# Approximate values from a learned model for real and hypothetical materials

| Formula | Symmetry | Method | Remark | Glass limit of κ$_{lat}$ [W/(m·K)] |
|---|---|---|---|---|
| MgCdTe$_2$ | P$\bar{4}$m2 | ML-r²SCAN+rVV10 | - | 0.36 |
| La3Mg3CoAu2 | P-62m | ML-r2SCAN | probably metallic, and in good metals electrons carry most of the heat | 0.45 |